Formula  Theory  Density [g/cm³]
a-Al0.56Ta0.27Si0.17O1.855  an ML model of a learned potential  4.27